aluminum in rhodium at 750 K; ML-r²SCAN; grain-boundary segregation free energy ΔG_seg: -0.17 eV